Machine-learning estimates, not calculations

{"formula": "FePt(101) on top of Li2CeN2(0001)", "xc": "surrogate r2SCAN+rVV10", "remark": "this method failed a lab check: work of separation", "ideal work of separation (W_sep) [J m⁻²]": 1.12}